At the ML-r2SCAN+rVV10 shifted to the HSE06 gap level, orthorhombic NaAgCl2 (Cmcm) shows a refractive index at 589 nm of 1.8.

At the ML-r2SCAN+rVV10 shifted to the HSE06 gap level, tetragonal Rb2SrI2Cl2 (I4/mmm) shows a refractive index at 589 nm of 1.7.

At the ML-r2SCAN+rVV10 shifted to the HSE06 gap level, orthorhombic CuSbN2 (Pnma) shows a refractive index at 589 nm of 3.5.

At the ML-r2SCAN+rVV10 shifted to the HSE06 gap level, triclinic C9H8PNO2Se (P-1) shows a refractive index at 589 nm of 1.9.

According to ML-r2SCAN+rVV10 shifted to the HSE06 gap, monoclinic RuOCl (P21) has a refractive index at 589 nm of 3.3.

According to ML-r2SCAN+U shifted to the HSE06 gap, orthorhombic CrNiO4 (Cmcm) has a refractive index at 589 nm of 2.5.

According to ML-r2SCAN shifted to the HSE06 gap, monoclinic Sr2(TeO4)Al2 (C2/c) has a refractive index at 589 nm of 2.0.

According to ML-r2SCAN shifted to the HSE06 gap, NaHoF4 (P4/nbm) has a refractive index at 589 nm of 1.5.

At the ML-r2SCAN shifted to the HSE06 gap+SOC level, rhombohedral BiAlF6 (R-3) shows a refractive index at 589 nm of 1.6.

According to ML-r2SCAN shifted to the HSE06 gap, tetragonal CaGd2Al2O7 (I4/mmm) has a refractive index at 589 nm of 2.0.

At the ML-r2SCAN+rVV10 shifted to the HSE06 gap level, monoclinic Rb2RaHf2SnSe7 (P2/m) shows a refractive index at 589 nm of 3.2.

According to ML-r2SCAN shifted to the HSE06 gap, rhombohedral Na2Hf2Cu2MoS4O4 (R3c) has a refractive index at 589 nm of 2.9.

According to ML-r2SCAN shifted to the HSE06 gap, Ca2PdIrO6 (C2/m) has a refractive index at 589 nm of 3.6.

At the ML-r2SCAN+rVV10 shifted to the HSE06 gap level, trigonal Pa(HSbO3)2 (P-3m1) shows a refractive index at 589 nm of 2.1.

At the ML-r2SCAN+rVV10 shifted to the HSE06 gap level, monoclinic S2BrCl (C2/c) shows a refractive index at 589 nm of 2.6.

According to ML-r2SCAN+rVV10 shifted to the HSE06 gap, monoclinic C6H5FBr2O4 (Pc) has a refractive index at 589 nm of 1.7.

At the ML-r2SCAN+rVV10 shifted to the HSE06 gap level, C12H9BrF2O (P-1) shows a refractive index at 589 nm of 1.8.

According to ML-r2SCAN+rVV10 shifted to the HSE06 gap, monoclinic Si5H10V2S6 (P21) has a refractive index at 589 nm of 2.3.

At the ML-r2SCAN shifted to the HSE06 gap level, Sr3CaTc2N6 (P-3m1) shows a refractive index at 589 nm of 2.6.

According to ML-r2SCAN+rVV10 shifted to the HSE06 gap, triclinic C24H30N6O6S2 (P-1) has a refractive index at 589 nm of 1.9.

According to ML-r2SCAN shifted to the HSE06 gap, Sr2HIO6 (P1) has a refractive index at 589 nm of 1.8.

According to ML-r2SCAN shifted to the HSE06 gap, monoclinic SrSi2O5 (P21/c) has a refractive index at 589 nm of 1.6.

According to ML-r2SCAN+U+rVV10 shifted to the HSE06 gap, monoclinic Tl2MnBr6 (P21/c) has a refractive index at 589 nm of 2.3.

According to ML-r2SCAN shifted to the HSE06 gap, tetragonal CuAuGa2Se4 (I-4) has a refractive index at 589 nm of 3.3.

According to ML-r2SCAN+rVV10 shifted to the HSE06 gap, FrPbMn (Imm2) has a refractive index at 589 nm of 3.3.

According to ML-r2SCAN shifted to the HSE06 gap, monoclinic Sr3YAl2O8 (P2/c) has a refractive index at 589 nm of 1.9.

At the ML-r2SCAN+rVV10 shifted to the HSE06 gap level, orthorhombic Sr3GeSe4 (Pmm2) shows a refractive index at 589 nm of 2.9.

According to ML-r2SCAN+rVV10 shifted to the HSE06 gap, monoclinic C13H9BrBi2O2 (P21) has a refractive index at 589 nm of 2.1.

At the ML-r2SCAN+rVV10 shifted to the HSE06 gap level, orthorhombic RaAg2SnSe4 (I222) shows a refractive index at 589 nm of 2.9.

According to ML-r2SCAN+rVV10 shifted to the HSE06 gap, Cs2PtCl6 (Fm-3m) has a refractive index at 589 nm of 1.9.

According to ML-r2SCAN+rVV10 shifted to the HSE06 gap, Pb16H10N2OS (P-1) has a refractive index at 589 nm of 4.0.

According to an ML model of an independent-particle absorption spectrum (r2SCAN, shifted to HSE06's gap), Mg2CdTe3 (Cc) has a refractive index at 589 nm of 2.6.